| Crystal | Space group | Method | Result |
|---|---|---|---|
| B2InRh5Y2 | P4/mbm, tetragonal | ML-r2SCAN | CIELAB lightness L* 75 |
| Ge4HfO10 | P-1, triclinic | ML-r2SCAN | modulus of elasticity 319 GPa |